Surrogate-model predictions for known or invented materials (not simulated directly).

[ML-r²SCAN] Ge7Sb24Se39Te30 glass (remark: a learned potential made the glass): static relative permittivity = 26.7
[ML-r²SCAN] amorphous Lu63Mo37 oxynitride with 24% N (remark: a learned potential made the glass): static relative permittivity = 18.1
[ML-r²SCAN] Al0.46La0.29Ta0.25O1.75 glass (remark: a learned potential made the glass): static relative permittivity = 16.0
[ML-r²SCAN] amorphous Si67P15Mg9K9 oxide (remark: a learned potential made the glass): static relative permittivity = 4.69
[ML-r²SCAN] Al0.76La0.12Lu0.12O1.5 glass (remark: a learned potential made the glass): static relative permittivity = 11.2
[ML-r²SCAN] Ta0.58Hf0.28Sr0.11Lu0.03O2.165 glass (remark: a learned potential made the glass): static relative permittivity = 17.5
[ML-r²SCAN] SiZrOxNy glass (Si:Zr = 57:43, O:N = 81:19) (remark: a learned potential made the glass): static relative permittivity = 11.3
[ML-r²SCAN] Si0.48Al0.46B0.06O1.74 glass (remark: a learned potential made the glass): static relative permittivity = 5.39
[ML-r²SCAN] Y0.37Al0.35Zr0.28O1.64 glass (remark: a learned potential made the glass): static relative permittivity = 16.8
[ML-r²SCAN] amorphous Sc88La12 oxynitride with 43% N (remark: a learned potential made the glass): static relative permittivity = 24.7
[ML-r²SCAN] Zn0.7Ge0.26Zr0.04O1.3 glass (remark: a learned potential made the glass): static relative permittivity = 12.0
[ML-r²SCAN] In0.82Ti0.18O1.59 glass (remark: a learned potential made the glass): static relative permittivity = 18.4
[ML-r²SCAN] Sn0.46Si0.35Zr0.19O2 glass (remark: a learned potential made the glass): static relative permittivity = 11.1
[ML-r²SCAN] Si0.59Al0.22B0.19O1.795 glass (remark: a learned potential made the glass): static relative permittivity = 4.27
[ML-r²SCAN] Si0.3Mg0.27Al0.25Ti0.18O1.605 glass (remark: a learned potential made the glass): static relative permittivity = 9.0
[ML-r²SCAN] amorphous In51Zn22W13Al14 oxide (remark: a learned potential made the glass): static relative permittivity = 15.3